Calculated results with some random noise added

The O_C-P_C pair in 4H-SiC was studied in approximate HSE06, where its binding energy (positive if they attract) (O_C(+2) + P_C(+1) → O_C–P_C(+3)) equals -0.67 eV.

The In_Cd substitutional defect in the first coordination shell of the In-on-Cd substitution in zinc-blende CdTe was studied in approximate HSE06, where its binding energy (Fermi level at the valence band's top) equals -0.46 eV.

Interstitial H adjacent to the Te_As substitutional defect in zinc-blende GaAs was studied in approximate HSE06, where its complex binding energy for total charge 0 equals 1.03 eV.

Si in place of one Ga atom next to an O_i interstitial in beta-Ga2O3 (space group C2/m) was studied in approximate HSE06, where its binding energy (positive if they attract) (between neutral defects) equals 0.93 eV.

Within approximate HSE06, a Ti_Hf substitution beside Si replacing a Hf atom in HfSiO4 (space group I41/amd) is found to have a binding energy (attraction positive) for Si_Hf(-2) + Ti_Hf(-1) → Si_Hf–Ti_Hf(-3) of -0.34 eV.

Within approximate HSE06, O on N's site next to Si on Al's site in wurtzite AlN (space group P63mc) is found to have a binding energy of the 0 complex of 1.42 eV.

Within approximate HSE06, the first-neighbour pair formed by C on the B sublattice and Al on the B sublattice in hexagonal BN is found to have a binding energy (positive if they attract) (Fermi level at mid-gap) of 0.5 eV.

The V_Hf-V_O pair in monoclinic HfO2 was studied in approximate HSE06 (remark: the host may rearrange around v_Hf–v_O(+2); a lower state of v_Hf–v_O(+2) may be missing; v_Hf(+1) can rearrange into a lower defect; the host may rearrange around v_Hf(+1); a lower state of v_Hf(+1) may be missing), where its binding energy evaluated at the host's own trapped hole's level equals -0.09 eV.

Within approximate HSE06, sulfur substituting for phosphorus next to sulfur substituting for phosphorus in zinc-blende GaP is found to have a pair binding energy at total charge +2 of -0.65 eV.

A complex of substitutional Sn on the Ga sublattice and a F_i interstitial in crystalline InGaZnO4, with Ga and Zn ordered in rows was studied in approximate HSE06 (remark: F_i can rearrange into a lower defect), where its binding energy (positive if they attract) (Fermi level at the conduction band's bottom) equals 0.73 eV.

La on Zr's site next to Y on Zr's site in zircon, ZrSiO4 was studied in approximate HSE06, where its binding energy (positive if they attract) (La_Zr(0) + Y_Zr(-1) → La_Zr–Y_Zr(-1)) equals -0.03 eV.

Within approximate HSE06, a complex of P on the Si site and an extra, interstitial H atom in α-quartz SiO2 (remark: P_Si–H_i(+2) is lower with its parts further apart) is found to have a fixed-charge binding energy for P_Si(+1) + H_i(+1) → P_Si–H_i(+2) of -1.77 eV.